Estimates for ideal, clean interfaces

| Crystal | Method | Remark | Work of separation [J/m²] |
|---|---|---|---|
| P2/c YTaO4(11-1) on Cmc21 Ag2GeS3(100) | estimated r²SCAN+rVV10 | - | 0.35 |
| beryllium oxide (101̄0) grown on BaZrN₂(001) | estimated r²SCAN+rVV10 | - | 1.04 |
| hafnium carbide (001) covered by osmium(0001) | estimated r²SCAN+rVV10 | this method has passed no lab check, and failed one on pairs that react | 3.42 |
| TaNi₃(001) grown on Cu₂SiSe₃(010) | estimated r²SCAN+rVV10 | this method failed a lab check: work of separation | 2.44 |
| molybdenum(111) grown on Ru₇B₃(0001) | estimated r²SCAN+rVV10 | - | 5.64 |
| TaNi₂(110) grown on V₃Sb(111) | estimated r²SCAN+rVV10 | - | 4.01 |
| Ir(111) on WSi2(001) (molybdenum disilicide structure) | estimated r²SCAN+rVV10 | this method has passed no lab check, and failed one on pairs that react | 4.69 |
| YMg(110) grown on TaRu(101) | estimated r²SCAN+rVV10 | - | 3.18 |
| osmium diboride (110) covered by copper(111) | estimated r²SCAN+rVV10 | this method has passed no lab check, and failed one on pairs that react | 3.38 |
| YIr₂(100) grown on samarium oxysulfide (011̄1) | estimated r²SCAN+rVV10 | this method failed a lab check: work of separation | 1.55 |
| LaCuO₃(112̄0) grown on molybdenum(110) | estimated r²SCAN+rVV10 | - | 4.67 |
| MgPd(111) grown on magnesium antimonide (0001) | estimated r²SCAN+rVV10 | this method failed a lab check: work of separation | 2.38 |
| α-W(100) grown on bismuth diselenide (100) | estimated r²SCAN+rVV10 | this method failed a lab check: work of separation | 3.39 |
| dicobalt boride (110) grown on Hf₃Si₂(110) | estimated r²SCAN+rVV10 | - | 4.91 |
| titanium(III) oxide (0001) grown on praseodymium bromide (101̄0) | estimated r²SCAN+rVV10 | this method failed a lab check: work of separation | 0.77 |
| P-3m1 MgAl2C2(0001) on P4/nmm SrTiN2(001) | estimated r²SCAN+rVV10 | - | 0.77 |
| niobium(110) grown on SrMg₂Bi₂(0001) | estimated r²SCAN+rVV10 | this method failed a lab check: work of separation | 1.64 |
| zinc fluoride (110) covered by indium(101) | estimated r²SCAN+rVV10 | this method failed a lab check: a work of adhesion's change between two substrates | 0.52 |
| BaAgP(0001) grown on zinc metagermanate (0001) | estimated r²SCAN+rVV10 | - | 1.04 |
| nickel monoboride (010) grown on silver(110) | estimated r²SCAN+rVV10 | - | 2.5 |
| thorium monoselenide (100) grown on BaZrN₂(001) | estimated r²SCAN+rVV10 | this method failed a lab check: work of separation | 1.21 |
| ZrIr₃(100) grown on tellurium dioxide (100) | estimated r²SCAN+rVV10 | this method failed a lab check: work of separation | 3.13 |
| P6/mmm NbB2(10-11) on P63/mmc Ti3Al(10-10) | estimated r²SCAN+rVV10 | - | 4.12 |
| beryllium(0001) grown on copper zinc silicon sulfide (010) | estimated r²SCAN+rVV10 | this method failed a lab check: work of separation | 0.81 |
| aluminum phosphate (101̄2) covered by vanadium(110) | estimated r²SCAN+rVV10 | this method failed a lab check: a work of adhesion's change between two substrates | 1.95 |
| niobium(110) grown on barium stannate (110) | estimated r²SCAN+rVV10 | this method failed a lab check: work of separation | 3.35 |
| platinum(100) grown on silver(111) | estimated r²SCAN+rVV10 | - | 3.13 |
| magnesium aluminate (100) grown on iron diselenide (101) | estimated r²SCAN+rVV10 | - | 1.45 |
| thallium(101̄0) grown on niobium(110) | estimated r²SCAN+rVV10 | - | 2.08 |
| YPo(100) grown on nickel antimonide (101̄0) | estimated r²SCAN+rVV10 | - | 1.38 |
| CoPt(001) grown on V₃B₄(001) | estimated r²SCAN+rVV10 | - | 4.73 |
| V-terminated SrVO₃(001) covered by strontium(111) | estimated r²SCAN+rVV10 | this method has passed no lab check, and failed one on pairs that react | 2.26 |